crystal; theory; remark; per-atom formation energy [eV/atom]
glassy AlAsSbTe (atomic ratio Al:As:Sb:Te = 17:9:40:34); ML-r2SCAN+D3; a learned potential made the glass; -0.1